Surrogate-model predictions

estimated HSE predicts that interstitial Cl next to interstitial Zn in wurtzite ZnO [P63mc] (remark: shallow levels aren't counted) has a (3+/1+) transition level above the valence band of 2.2 eV. ML-estimated r²SCAN predicts that Vac_C-mediated P_C diffusion in cubic TiC (titanium carbide) [No. 225] (rock-salt) has a migration barrier of 3.91 eV. estimated HSE predicts that an interstitial copper atom paired with nitrogen-site oxygen in GaN (gallium nitride) has an E_bind (positive means attraction) for O_N (q = +1) + Cuᵢ (q = -1) → (O_N-Cuᵢ) (q = 0) of 1.09 eV. ML-r²SCAN gives Asᵢ diffusion in orthorhombic HfO₂ (hafnium oxide) [No. 29] (polar orthorhombic, q = +3) a migration barrier of 2.07 eV. estimated HSE gives C on O's site next to P on O's site in β-Ga2O3 [C2/m] an E_bind (positive means attraction) for neutral pair from neutral constituents of 1.79 eV. ML-predicted r²SCAN predicts that Teᵢ diffusion in rhombohedral LiTaO₃ (lithium tantalate) [No. 161] (rhombohedral, q = +6) has a migration barrier of 3.71 eV. estimated HSE gives silicon-site aluminum paired with silicon-site aluminum in zinc-blende SiGe (an ordered alloy) an E_bind (positive means attraction) for Al_Si (q = -1) + Al_Si (q = -1) → (Al_Si-Al_Si) (q = -2) of -0.33 eV. ML-estimated HSE predicts that As migration by the interstitial mechanism in TiO2 [P42/mnm] (rutile, charge +1) has a migration barrier of 0.9 eV.